Estimates, from a fitted model

For each compound: ML-estimated bulk modulus [GPa]; ML-estimated average volume per atom [Å³]; ML-estimated formation enthalpy [eV/atom]
Mg2Cl: 36, 22.0, -1.00
KNaTa2H2O7: 54, 12.72, -2.42
Dy2SrAl2S7: 59, 22.3, -1.98
B0.95Al0.05Sb: 110, 18.28, 0.14
SrCoO2: 100, 14.47, -2.17
La2Ga4O9: 140, 13.13, -2.78
TmAs0.01P0.99O4: 160, 11.60, -3.40
Sn2Te5: 22, 33.5, -0.19
BaAl1.99Cr0.01O4: 90, 14.96, -3.44
F7LuNaSm: 78, 13.21, -4.11
Ni2O6: 80, 9.94, -0.46
Ga2GeS5: 36, 22.5, -0.80
O25P6Ti2Zr3: 80, 14.11, -2.98
Ag4P2O7: 72, 13.36, -1.49
Tm0.6Yb0.4PO4: 140, 11.74, -3.33
Li3ZnO3: 90, 9.34, -1.95
C2Sn: 170, 12.42, 0.66
CuCoSi2O6: 100, 10.72, -2.31
Al0.35Ga0.65PO4: 37, 12.90, -2.66
Sc0.6Yb0.4H2 (Fm-3m): 74, 10.06, -0.70
Rb3Tl4F9: 24, 21.6, -2.24
Ti4MnZnCdNiO12: 190, 10.72, -2.64
Hf9Ge4Si7: 150, 17.22, -0.77
TiPtO3: 210, 10.92, -2.03
Ba2Ho(CuO2)4: 110, 13.43, -1.96
BaBi (Pmma): 30, 41.9, -1.03
IrYO3: 210, 11.53, -2.38
Sm1.99Bi0.01Ir2O7: 200, 12.26, -2.30
In2Hg4W2O11: 69, 15.50, -1.53
LuInAu1.9Ru0.1: 110, 19.74, -0.66
PdRu2O6: 220, 10.77, -0.94
HoBiO3: 90, 15.08, -2.54